Rough figures, taken from calculations and perturbed at random.

The approximate HSE06 result for the pair binding energy for neutral pair from neutral constituents (energy released on pairing) of a Nb atom occupying a Ti lattice site next to a Na atom occupying a Sr lattice site in tetragonal O3SrTi (remark: sensitive to the host's soft mode; the perfect host can distort, which the reference lacks) is 2.90 eV.
Approximate HSE06 pair binding energy for neutral pair from neutral constituents (energy released on pairing) for a N atom occupying an O lattice site next to a La atom occupying a Hf lattice site in monoclinic HfO2 (remark: La_Hf–N_O(0) has rearranged away from the named sites; the host may rearrange around La_Hf–N_O(0)): about 2.07 eV.
With approximate HSE06, the pair binding energy for neutral pair from neutral constituents (energy released on pairing) for a Sr atom occupying a Hf lattice site next to a Sr atom occupying a Hf lattice site in monoclinic HfO2 (P2_1/c) (remark: the host may rearrange around Sr_Hf–Sr_Hf(0); the host may rearrange around Sr_Hf(0)) is about 1.24 eV.
Within the approximate HSE06 approximation, the pair binding energy for neutral pair from neutral constituents (energy released on pairing) for O at an interstitial site next to substitutional Bi in diamond-cubic Ge takes the value 0.35 eV.
For Al on Hf's site next to Mg on Hf's site in HfZrO4 (Pc, an ordered alloy) (remark: the host may rearrange around Al_Hf–Mg_Hf(0); the host may rearrange around Mg_Hf(0)), the approximate HSE06 pair binding energy for neutral pair from neutral constituents (energy released on pairing) is about 1.22 eV.
If approximate HSE06 is used for H at an interstitial site next to an O atom occupying a C lattice site in 3C-CSi (F-43m), the resulting pair binding energy for neutral pair from neutral constituents (energy released on pairing) is about 3.07 eV.
As for Ga on Si's site next to interstitial F in diamond cubic Si (Fd-3m), the pair binding energy for neutral pair from neutral constituents (energy released on pairing) with approximate HSE06 comes out at about 2.09 eV.
In this work, the pair binding energy for neutral pair from neutral constituents (energy released on pairing) for a F atom occupying an O lattice site next to a F atom occupying an O lattice site in bixbyite In2O3 at the approximate HSE06 level is about -0.4 eV.
The approximate HSE06 prediction for the pair binding energy for neutral pair from neutral constituents (energy released on pairing) of a Ga atom occupying a Si lattice site next to a C atom occupying a Si lattice site in zinc-blende GeSi (chemically ordered alloy) (remark: C_Si–Ga_Si(-1) can rearrange into a lower defect; C_Si(0) can rearrange into a lower defect) is about 0.70 eV.
If you need the pair binding energy for neutral pair from neutral constituents (energy released on pairing) for a Zn atom occupying a Ga lattice site next to a N atom occupying an As lattice site in zinc-blende AsGa (F-43m), approximate HSE06 gives 0.5 eV.
When a La atom occupying a Zr lattice site next to a Ga atom occupying a Hf lattice site in HfO4Zr (Pc, chemically ordered alloy) (remark: the host may rearrange around Ga_Hf–La_Zr(0)) is treated with approximate HSE06, the pair binding energy for neutral pair from neutral constituents (energy released on pairing) is 1.6 eV.
Within the approximate HSE06 approximation, the pair binding energy for neutral pair from neutral constituents (energy released on pairing) for a F atom occupying a S lattice site next to a Cl atom occupying a S lattice site in molybdenite (MoS2) (P6_3/mmc) takes the value about -0.1 eV.
Approximate HSE06 | S on P's site next to S on P's site in zinc-blende GaP (F-43m) (remark: the host may rearrange around S_P–S_P(0)) | pair binding energy for neutral pair from neutral constituents (energy released on pairing) | about 0.89 eV
Result for O at an interstitial site next to substitutional P in diamond-cubic Ge (Fd-3m), approximate HSE06 level, pair binding energy for neutral pair from neutral constituents (energy released on pairing): about 0.24 eV.
The approximate HSE06 pair binding energy for neutral pair from neutral constituents (energy released on pairing) for a vacancy of As next to interstitial H in cubic BAs (F-43m) (remark: v_As–H_i(0) can rearrange into a lower defect; v_As–H_i can rearrange into a lower defect; v_As(0) can rearrange into a lower defect) is about 3.85 eV.
